A fitted model's guesses for real and hypothetical materials (not simulated directly)

ML-DFT (r2SCAN) run on Ag5Zn2F12 in C2/m finished: hole effective mass m_p* = 6.9 m_0
ML-r2SCAN+rVV10 run on K6NbTlSb4 in Pnma finished: hole effective mass m_p* = 2.85 m_0